ML-r2SCAN meta-GGA gives BiAs$_3$O$_9$ in Cc, #9 a k²_max (thickness-shear mode) of 3.0 %. ML-r2SCAN meta-GGA predicts that Al$_5$As$_3$Se$_3$ in Pmm2, #25 has a k²_max (thickness-shear mode) of 1.0 %. ML-r2SCAN meta-GGA gives YZn$_2$SbO$_6$ in R3, #146 a k²_max (thickness-shear mode) of 4.5 %. ML-r2SCAN meta-GGA gives RuSeS in P2$_1$3, #198 a k²_max (thickness-shear mode) of 0.0 %. ML-r2SCAN meta-GGA predicts that InZn2TaO6 in R3 has a k²_max (thickness-shear mode) of 4.6 %. ML-r²SCAN+U and HSE06 predicts that NaTaMnW3O12 in P21 has a k²_max (thickness-shear mode) of 1.4 %. ML-r2SCAN meta-GGA predicts that BaGaON in Pca2$_1$, #29 has a k²_max (thickness-shear mode) of 1.3 %. ML-r2SCAN meta-GGA gives RbSn$_3$ in I$\bar{4}$m2, #119 a k²_max (thickness-shear mode) of 0.6 %. ML-r²SCAN and HSE06 gives RbZrCo$_2$F$_9$ in Pba2, #32 a k²_max (thickness-shear mode) of 0.3 %. ML-r2SCAN meta-GGA predicts that Ra$_3$Ga$_3$NbSi$_2$O$_{14}$ in P321, #150 has a k²_max (thickness-shear mode) of 4.8 %. ML-r2SCAN meta-GGA predicts that SrGaON in Pca2$_1$, #29 has a k²_max (thickness-shear mode) of 3.1 %. ML-r²SCAN+U and HSE06 gives ScGe$_2$O$_5$ in Cc, #9 a k²_max (thickness-shear mode) of 4.6 %. ML-r2SCAN meta-GGA gives BaLi$_2$SnS$_4$ in I222, #23 a k²_max (thickness-shear mode) of 1.4 %. ML-r²SCAN+U and HSE06 gives BaPtTeO$_6$ in P312, #149 a k²_max (thickness-shear mode) of 2.2 %. ML-r2SCAN meta-GGA predicts that SrCdLaSbO6 in Pc has a k²_max (thickness-shear mode) of 0.8 %.